Estimated by a model fitted to DFT

Q: What does surrogate r²SCAN+rVV10 give for Pnma LaLuO3(100) on Fddd Ag2SeO4(011)?
A: The work of separation is 1.39 J m-2.

Task: estimate the surrogate r²SCAN+rVV10 result for orthorhombic CsPbBr3(010) covered by hexagonal Sc5Ge3(10-10) (remark: this method failed a lab check: work of separation).
Answer: work of separation 1.39 J m-2

Q: What does surrogate r²SCAN+rVV10 give for hexagonal YB2(10-11) covered by body-centered tetragonal In(001)?
A: The work of separation is 1.81 J m-2.

Q: What does surrogate r²SCAN+rVV10 give for monoclinic Ta2O5(111) covered by rhombohedral YOF(01-12)?
A: The work of separation is 1.68 J m-2.

Q: What does surrogate r²SCAN+rVV10 give for hexagonal BN(0001) covered by rhombohedral Sr2NBr(10-14)?
A: The work of separation is 0.33 J m-2.

Task: estimate the surrogate r²SCAN+rVV10 result for cubic Ir(110) covered by rhombohedral As(0001).
Answer: work of separation 2.77 J m-2

Task: estimate the surrogate r²SCAN+rVV10 result for WC-type ZrTe(10-11) covered by oP10-CrB4(001).
Answer: work of separation 3.02 J m-2

Task: estimate the surrogate r²SCAN+rVV10 result for fcc Pd(100) covered by rhombohedral MoB2(10-14).
Answer: work of separation 4.13 J m-2

Q: What does surrogate r²SCAN+rVV10 give for cubic Fe(110) covered by tetragonal TiAlN2(110) [rock salt (100)]?
A: The work of separation is 2.44 J m-2.

Task: estimate the surrogate r²SCAN+rVV10 result for rhombohedral CuGaO2(01-12) covered by orthorhombic BaCeO3(001).
Answer: work of separation 1.41 J m-2

Q: What does surrogate r²SCAN+rVV10 give for Im-3m Na(100) on P4/mmm TiAl(001)?
A: The work of separation is 1.06 J m-2.

Task: estimate the surrogate r²SCAN+rVV10 result for Cmcm HfSi2(001) on P63/mmc Cr2AlC(0001).
Answer: work of separation 4.53 J m-2

Q: What does surrogate r²SCAN+rVV10 give for trigonal Ta2C(0001) covered by cubic ScAl3(110)?
A: The work of separation is 3.65 J m-2.

Q: What does surrogate r²SCAN+rVV10 give for Pmn21 Cu2MgSiS4(010) on Pnma YCuS2(100)?
A: The work of separation is 0.69 J m-2.

Task: estimate the surrogate r²SCAN+rVV10 result for orthorhombic InVO4(010) covered by cubic C(111).
Answer: work of separation 2.31 J m-2

Q: What does surrogate r²SCAN+rVV10 give for I4/m Zr5Te4(100) on P63/mmc Be(0001)?
A: The work of separation is 0.72 J m-2.

Q: What does surrogate r²SCAN+rVV10 give for Pbam Bi2Al4O9(100) on Ia-3 La2O3(110)?
A: The work of separation is 1.23 J m-2.

Task: estimate the surrogate r²SCAN+rVV10 result for cubic PdCu3(100) covered by cubic LiZn(110).
Answer: work of separation 3.03 J m-2

Task: estimate the surrogate r²SCAN+rVV10 result for hexagonal TaB2(0001) covered by D03 Fe3Al(111).
Answer: work of separation 4.23 J m-2

Q: What does surrogate r²SCAN+rVV10 give for rock-salt NaH(100) covered by monoclinic ZnWO4(010)?
A: The work of separation is 0.82 J m-2.

Q: What does surrogate r²SCAN+rVV10 give for stannite Cu2CdSnTe4(001) covered by cubic Ir3Ge7(100) (remark: this method failed a lab check: work of separation)?
A: The work of separation is 1.11 J m-2.

Task: estimate the surrogate r²SCAN+rVV10 result for cubic BAs(100) covered by rock-salt PaN(100) (remark: this method failed a lab check: work of separation).
Answer: work of separation 3.09 J m-2

Q: What does surrogate r²SCAN+rVV10 give for the Ce(001)/HfSi(111) interface (remark: this method has passed no lab check, and failed one on pairs that react)?
A: The work of separation is 2.68 J m-2.

Q: What does surrogate r²SCAN+rVV10 give for γ′-Cu3Al(100) covered by hexagonal Ti3Se4(10-10)?
A: The work of separation is 1.41 J m-2.

Task: estimate the surrogate r²SCAN+rVV10 result for tetragonal Cu2HgSiTe4(001) covered by orthorhombic CaAg(001) (remark: this method failed a lab check: work of separation).
Answer: work of separation 1.46 J m-2

Q: What does surrogate r²SCAN+rVV10 give for P63/mmc C(0001) on Cmc21 Ag5SbS4(110) (remark: this method failed a lab check: work of separation)?
A: The work of separation is 0.3 J m-2.

Q: What does surrogate r²SCAN+rVV10 give for the Rh(001)/WB(112) interface (remark: this method has passed no lab check, and failed one on pairs that react)?
A: The work of separation is 5.05 J m-2.

Task: estimate the surrogate r²SCAN+rVV10 result for orthorhombic Ba3P4(010) covered by NiAs-type RhTe(10-10) (remark: this method failed a lab check: work of separation).
Answer: work of separation 0.89 J m-2

Q: What does surrogate r²SCAN+rVV10 give for P63/mmc Mg(0001) on I4/mcm Ta2B(101)?
A: The work of separation is 2.49 J m-2.

Task: estimate the surrogate r²SCAN+rVV10 result for P-3m1 CaMg2As2(0001) on Fm-3m PbSe(110).
Answer: work of separation 0.64 J m-2

Task: estimate the surrogate r²SCAN+rVV10 result for the Pt(111)/TaN-terminated Ta2N(10−11) interface (remark: this method has passed no lab check, and failed one on pairs that react).
Answer: work of separation 3.88 J m-2

Task: estimate the surrogate r²SCAN+rVV10 result for cubic AgBr(100) covered by monoclinic Ni3Sn4(100) (remark: this method failed a lab check: work of separation).
Answer: work of separation 1.48 J m-2